README: all listed values are machine-learned estimates of what the stated method would give and should not be cited as calculations or measurements. Some random noise has been added.

Next is F on Si's site next to interstitial Ru in zinc-blende SiGe (F-43m, an ordered alloy), where estimated HSE06 hybrid DFT puts the binding energy (positive if they attract) (between neutral defects) at about 2.7 eV.
The estimated HSE06 hybrid DFT functional places the capture energy (drop in energy on adding one neutral interstitial to the neutral cluster) for an interstitial platinum atom bound to the vacancy-centred Zn4V cluster in Si at 2.1 eV.
With exchange and correlation described by estimated HSE06 hybrid DFT, the binding energy (positive if they attract) (between neutral defects) for a substitutional bismuth impurity at the germanium site paired with the chromium interstitial in zinc-blende SiGe (ordered alloy) is 0.32 eV.
Within estimated HSE06 hybrid DFT, the E_bind for neutral defects (positive = bound) for Ba on a lattice site neighboring Ca on a lattice site in α-Ge comes to 2.5 eV.
In this work, the interstitial-to-cluster binding energy for a vacancy decorated with three Be on adjacent substitutional sites in α-Ge after capturing a single fluorine interstitial (remark: all defects neutral) at the estimated HSE06 hybrid DFT level is 3.22 eV.
The pairing energy for neutral defects (energy released on pairing) that estimated HSE06 hybrid DFT assigns to the carbon interstitial complexed with a substitutional sodium atom (C_i–Na_Ge) in diamond-cubic Ge (Fd-3m) is 2.85 eV.
We report the estimated HSE06 hybrid DFT E_b for neutral defects (> 0 is attractive) for the Nb-Au pair (Nb_i–Au_i) in α-germanium as 1.1 eV.
Next is a palladium substitutional complexed with fluorine at an interstitial site in diamond-cubic germanium, where estimated HSE06 hybrid DFT puts the E_b (neutral defects, energy cost of separating the pair) at 0.8 eV.
[estimated HSE06 hybrid DFT] The sequential binding energy (energy with which the preformed neutral cluster holds one further neutral interstitial) for Ge containing a single aluminum interstitial attached to a vacancy whose nearest neighbours include one Si is about 5.41 eV.
The value we adopt for the estimated HSE06 hybrid DFT E<sub>b</sub> for neutral pair from neutral constituents (energy cost of separating the pair) of the iron–copper complex (Fe<sub>Ge</sub>–Cu<sub>Si</sub>) in zinc blende Si<sub>0.5</sub>Ge<sub>0.5</sub> (long-range-ordered alloy) is 0.4 eV.
